Re3Be/Al2O3 stack
functional: ML-r2SCAN meta-GGA
remark: a learned potential made the glass; this method failed a lab check
effective work function of the metal on the dielectric: 4.11 eV

Au3Be on amorphous ZrO2
functional: ML-r2SCAN meta-GGA
remark: a learned potential made the glass; this method failed a lab check
effective work function of the metal on the dielectric: 4.21 eV

IrSb/ZrO2 stack
functional: ML-r2SCAN meta-GGA
remark: a learned potential made the glass; this method failed a lab check
effective work function of the metal on the dielectric: 4.69 eV

Ti3Pt/Al2O3 stack
functional: ML-r2SCAN meta-GGA
remark: a learned potential made the glass; this method failed a lab check
effective work function of the metal on the dielectric: 3.81 eV

WSi3 on amorphous Al2O3
functional: ML-r2SCAN meta-GGA
remark: a learned potential made the glass; this method failed a lab check
effective work function of the metal on the dielectric: 4.19 eV

crystalline NbW on amorphous ZrO2 with 7 O/nm² between them
functional: ML-r2SCAN meta-GGA
remark: a learned potential made the glass; this method failed a lab check
effective work function of the metal on the dielectric: 4.12 eV

MoRu/HfO2 stack
functional: ML-r2SCAN meta-GGA
remark: a learned potential made the glass; this method failed a lab check
effective work function of the metal on the dielectric: 4.05 eV

LuSc/SiO2 stack
functional: ML-r2SCAN meta-GGA
remark: a learned potential made the glass; this method failed a lab check
effective work function of the metal on the dielectric: 3.29 eV

largely disordered Zn3Ca/HfO2 stack, with 2 O/nm² at the interface
functional: ML-r2SCAN meta-GGA
remark: a learned potential made the glass; this method failed a lab check
effective work function of the metal on the dielectric: 3.57 eV

crystalline MoPtN2/ZrO2 stack, with 4.5 O/nm² at the interface
functional: ML-r2SCAN meta-GGA
remark: a learned potential made the glass; this method failed a lab check
effective work function of the metal on the dielectric: 5.08 eV

Hf3In/ZrO2 stack
functional: ML-r2SCAN meta-GGA
remark: a learned potential made the glass; this method failed a lab check
effective work function of the metal on the dielectric: 3.71 eV

RuPt/HfSiO4 stack
functional: ML-r2SCAN meta-GGA
remark: a learned potential made the glass; this method failed a lab check
effective work function of the metal on the dielectric: 5.15 eV

largely disordered YCr/ZrO2 stack
functional: ML-r2SCAN meta-GGA
remark: a learned potential made the glass; this method failed a lab check
effective work function of the metal on the dielectric: 3.51 eV

V3Nb/SiO2 stack
functional: ML-r2SCAN meta-GGA
remark: a learned potential made the glass; this method failed a lab check
effective work function of the metal on the dielectric: 3.93 eV

PtTa/Al2O3 stack
functional: ML-r2SCAN meta-GGA
remark: a learned potential made the glass; this method failed a lab check
effective work function of the metal on the dielectric: 4.31 eV

Cr3Ta/ZrO2 stack, with 7 O/nm² at the interface
functional: ML-r2SCAN meta-GGA
remark: a learned potential made the glass; this method failed a lab check
effective work function of the metal on the dielectric: 4.30 eV